Formula & Space group & Case & Theory & Remark & Result \\
\hline
Ni(001) on Al2SiO5(101) (andalusite structure) & - & - & ML-r2SCAN+rVV10 & this method failed a lab check & work of separation W$_{sep}$ 1.1 J m⁻² \\
Hf$_{2}$Ta$_{3}$B$_{6}$ & Cmmm & - & ML-PBEsol & - & incompressibility 269 GPa \\
Si0.59375Ge0.40625/Cd0.3125Mg0.6875S0.9375Se0.0625 on Si0.25Ge0.75(001) & - & - & ML-HSE06 + spin-orbit coupling & this method failed a lab check & conduction-band offset (Cd$_{0.3125}$Mg$_{0.6875}$S$_{0.9375}$Se$_{0.0625}$ minus Si$_{0.59375}$Ge$_{0.40625}$) 0.2 eV \\
SrMnSiO$_{5}$ & P6$_{3}$/mmc & (10$\bar{1}$1) slab & ML-r2SCAN+U & - & ionization potential 5.6 eV \\
Os$_{8}$Mg & I4/mmm & (411) slab & ML-r²SCAN & - & specific surface energy 2.8 J m⁻² \\
K$_{2}$P$_{2}$O$_{6}$ & Immm & - & ML-r2SCAN and r2SCAN+rVV10 & - & high-frequency dielectric constant 2.2 \\
F$\bar{4}$3m BP (110) contacted by I4/mcm Ta$_{2}$Ni (101) & - & - & ML-r2SCAN+rVV10 with HSE06 band edges & this method failed a lab check & n-SBH 1.2 eV \\
Pnma LaAsTe (001) contacted by P4/mbm Hf$_{3}$Si$_{2}$ (100) & - & - & ML-r2SCAN+rVV10 with HSE06 band edges & this method failed a lab check & n-SBH 0.0 eV \\
Sn3GePd4S12 & Pmc21 & - & ML-r2SCAN+rVV10, quasi-harmonic to first order & - & average linear CTE at 300 K (r2SCAN) 9 ppm/°C \\
Rb$_{2}$CaI$_{2}$Br$_{2}$ & I4/mmm & Br self-interstitial (Br$_\text{i}$) & ML-r2SCAN+rVV10 with HSE06 band edges & further charges may be stable & acceptor ionization energy (-1/0) 1.6 eV \\
Imma Ca3GeO(001) on Pmc21 AlGaN2(010) [wurtzite (10-10)] & - & - & ML-r2SCAN+rVV10 with HSE06 band edges & - & valence-band offset (Ca$_{3}$GeO minus AlGaN$_{2}$) 3.2 eV \\
ScSi$_{2}$Ni$_{2}$Ge$_{2}$Pd$_{3}$ & F$\bar{4}$3m & (110) slab & ML-r²SCAN & - & WF 4.4 eV \\